Learned estimates of DFT results for known or invented materials.

We ran ML-r2SCAN meta-GGA on the (041) surface of In₅Ga₂As in Pbam and found that its adsorption energy of H2O by r2SCAN is -0.25 eV. When the (010) surface of V₄ZnO₉ in P2/c is calculated with an ML model of the study of adsorption in HSE06+D4 (starting from r2SCAN's structures), the adsorption energy of O by HSE06+D4 is 1.26 eV. When the (213̄0) surface of Ni₃In₂ in P6₃/mmc is calculated with ML-r2SCAN meta-GGA, the adsorption energy of NH3 by r2SCAN is -0.79 eV. We ran ML-r2SCAN meta-GGA on the (112̄1) surface of LiSmSn in P6̄2m and found that its adsorption energy of F by r2SCAN is -2.99 eV. We ran ML-RPBE on the (11-1) surface of Mo2RhPt6 in C2/m and found that its adsorption energy of S by RPBE is -1.92 eV. When the (010) surface of Al₄As₂O₉ in Pbam is calculated with an ML model of the study of adsorption in HSE06+D4 (starting from r2SCAN's structures), the adsorption energy of H by HSE06+D4 is 1.25 eV. We ran ML-r2SCAN meta-GGA on the (100) surface of MgIrGe in Pnma and found that its adsorption energy of F by r2SCAN is -1.85 eV. We ran an ML model of the study of adsorption in HSE06+D4 (starting from r2SCAN's structures) on the (121̄) surface of Bi₂Te₃ (bismuth(III) telluride) in P2₁/m and found that its adsorption energy of H by HSE06+D4 is 0.87 eV. When the (100) surface of Hf₄MnRu₅ in P4/mmm is calculated with ML-r2SCAN meta-GGA, the adsorption energy of O by r2SCAN is -2.25 eV. We ran ML-BEEF-vdW, on RPBE's structures on the (101̄0) surface of Cu₅Ge in P6̄2m and found that its adsorption energy of H by BEEF-vdW is -0.15 eV. When the (101) surface of Hf₄BN₃ in Pmmn is calculated with ML-RPBE, the adsorption energy of CO by RPBE is -1.62 eV. We ran ML-RPBE on the (0001) surface of WZn₄ in R3̄m and found that its adsorption energy of C by RPBE is 3.50 eV. When the (101̄0) surface of Au₂HgSn in P6̄m2 is calculated with ML-BEEF-vdW, on RPBE's structures, the adsorption energy of H by BEEF-vdW is 0.27 eV. We ran ML-BEEF-vdW, on RPBE's structures on the (0001) surface of CaCu₃AgB in P6/mmm and found that its adsorption energy of O by BEEF-vdW is -0.94 eV. When the (0001) surface of Y₅Ge₃O in P6₃/mcm is calculated with an ML model of the study of adsorption in HSE06 (starting from r2SCAN's structures), the adsorption energy of N by HSE06 is -1.72 eV. When the (100) surface of YPtGa₃ in I4mm is calculated with ML-r2SCAN meta-GGA, the adsorption energy of H by r2SCAN is -0.35 eV. When the (010) surface of TiAlGa in Cmcm is calculated with ML-r2SCAN meta-GGA, the adsorption energy of O by r2SCAN is -1.27 eV. When the (201) surface of CsCu₂Te₂ in C2/m is calculated with ML-RPBE, the adsorption energy of CH3 by RPBE is 1.23 eV. We ran ML-r2SCAN meta-GGA on the (113) surface of Y₃Sc₃Si₄TeW in P4mm and found that its adsorption energy of CO by r2SCAN is -2.68 eV. When the (100) surface of TaVGe₂ in P2₁ is calculated with ML-r2SCAN meta-GGA, the adsorption energy of N by r2SCAN is -1.34 eV. When the (001) surface of Ti5Si5Te4S in P4/n is calculated with ML-r2SCAN meta-GGA, the adsorption energy of H2O by r2SCAN is -0.21 eV. We ran ML-RPBE on the (100) surface of FeCo₆Cu₃ in P2₁/m and found that its adsorption energy of OH by RPBE is -0.23 eV. We ran ML-r2SCAN meta-GGA on the (110) surface of CrAu8Ga2 in C2/m and found that its adsorption energy of H2O by r2SCAN is -0.48 eV. When the (110) surface of HfWN₂ in P4/mmm is calculated with an ML model of the study of adsorption in HSE06 (starting from r2SCAN's structures), the adsorption energy of H by HSE06 is -0.71 eV. We ran an ML model of the study of adsorption in HSE06 (starting from r2SCAN's structures) on the (101̄7) surface of Y₄Sc₄Zn₃Ag₂As₃ in R3̄m and found that its adsorption energy of O by HSE06 is -3.16 eV. When the (001) surface of NaAlGe in P4/nmm is calculated with ML-r2SCAN meta-GGA, the adsorption energy of F by r2SCAN is -1.05 eV. When the (110) surface of Co₂ZnAl in Fm3̄m is calculated with ML-r2SCAN meta-GGA, the adsorption energy of H by r2SCAN is -0.84 eV. When the (100) surface of TmAu3P in Pm-3m is calculated with ML-r2SCAN meta-GGA, the adsorption energy of F by r2SCAN is -1.80 eV. When the (010) surface of BaCu₄Si₂ in Cmmm is calculated with an ML model of the study of adsorption in HSE06 (starting from r2SCAN's structures), the adsorption energy of O by HSE06 is -0.75 eV. When the (110) surface of RbNi₁₂Be₈CdAs₄ in Cmc2₁ is calculated with ML-RPBE, the adsorption energy of H by RPBE is -0.43 eV. We ran ML-r2SCAN meta-GGA on the (001) surface of Tc₂OsSn₃ in Cmmm and found that its adsorption energy of H by r2SCAN is -0.92 eV. We ran an ML model of the study of adsorption in HSE06 (starting from r2SCAN's structures) on the (111) surface of Cu₁₅Be₄ in I4̄3d and found that its adsorption energy of H by HSE06 is -0.46 eV.